* ScZnO2 in #166: ML-r²SCAN formation energy -2.62 eV/atom
* Ti2Cu4Pd3Pt3 in I4mm: ML-r²SCAN formation energy -0.52 eV/atom